* amorphous Y75Si25 oxide: ML-r2SCAN with HSE06's shift (remark: a learned potential made the glass; this method failed a lab check) estimated Tauc gap 5.70 eV
* amorphous Sn–Si–P–O (21.3 at.% Sn, 7.9 at.% Si, 3.6 at.% P and 67.3 at.% O): ML-r2SCAN with HSE06's shift (remark: a learned potential made the glass; this method failed a lab check) estimated Tauc gap 3.11 eV
* amorphous SrSiTeSe (atomic ratio Sr:Si:Te:Se = 10:13:70:7): ML-r2SCAN with HSE06's shift (remark: a learned potential made the glass; this method failed a lab check) estimated Tauc gap 0.87 eV
* amorphous Ti–Ca–Si–O (17.8 at.% Ti, 11.5 at.% Ca, 7.8 at.% Si and 62.8 at.% O): ML-r2SCAN with HSE06's shift (remark: a learned potential made the glass; this method failed a lab check) estimated Tauc gap 4.44 eV
* amorphous La–Si–Hf–O–N (29.7 at.% La, 7.3 at.% Si, 6 at.% Hf, 28.5 at.% O and 28.5 at.% N): ML-r2SCAN with HSE06's shift (remark: a learned potential made the glass; this method failed a lab check) estimated Tauc gap 3.10 eV
* amorphous Hf–Ta–Al–Sr–O (17.4 at.% Hf, 6.6 at.% Ta, 6.3 at.% Al, 4.5 at.% Sr and 65.2 at.% O): ML-r2SCAN with HSE06's shift (remark: a learned potential made the glass; this method failed a lab check) estimated Tauc gap 5.14 eV
* amorphous Al–La–Ta–O (23.9 at.% Al, 13.3 at.% La, 2 at.% Ta and 60.8 at.% O): ML-r2SCAN with HSE06's shift (remark: a learned potential made the glass; this method failed a lab check) estimated Tauc gap 5.72 eV
* amorphous GeTeSe (atomic ratio Ge:Te:Se = 4:32:64): ML-r2SCAN with HSE06's shift (remark: a learned potential made the glass; this method failed a lab check) estimated Tauc gap 0.90 eV
* amorphous AlLaS (atomic ratio Al:La:S = 48:20:32): ML-r2SCAN with HSE06's shift (remark: a learned potential made the glass; this method failed a lab check) estimated Tauc gap 2.39 eV
* amorphous Nb–Bi–O (21.4 at.% Nb, 10.1 at.% Bi and 68.6 at.% O): ML-r2SCAN with HSE06's shift (remark: a learned potential made the glass; this method failed a lab check) estimated Tauc gap 3.88 eV
* amorphous Sr59Si41 oxide: ML-r2SCAN with HSE06's shift (remark: a learned potential made the glass; this method failed a lab check) estimated Tauc gap 5.53 eV
* amorphous Ca–Si–Hf–O–N (21.9 at.% Ca, 15.6 at.% Si, 4.6 at.% Hf, 49.2 at.% O and 8.7 at.% N): ML-r2SCAN with HSE06's shift (remark: a learned potential made the glass; this method failed a lab check) estimated Tauc gap 4.94 eV